Estimates, from a fitted model

For each compound: ML-estimated photoelectric work function [electronvolts]; ML-estimated melting point [K]; ML-estimated thermal conductivity λ [W/(cm K)]
NaNb4O5F 3.1 1873 0.111
strontium hafnium selenide 4.5 1678 0.0096
Hg2BeCs5F11 4.5 766 0.0063
Ca2Rb2Si2Cu2N6 3.1 1366 0.0293
Au13Eu (Fm-3c, #226) 4.8 1311 0.65
HfSeS 5.4 1685 0.060
Zn3ScAs3 4.4 1387 0.0313
SrP2Os2 2.1 2011 0.188
InS2 4.8 1121 0.0235
TlBi0.6Sb0.4Te2 4.7 890 0.0080
Al1.99Si0.01O3 4.8 2240 0.261
PTe6BrCl6 5.3 472 0.0055
SrFe2Sb2 2.9 1427 0.0216
GePbSe2 (Pnma, #62) 4.8 919 0.0069
fluorine (P21/c, #14) 6.6 81.9 0.0227
TlBi0.16Sb0.84Te2 4.8 843 0.0079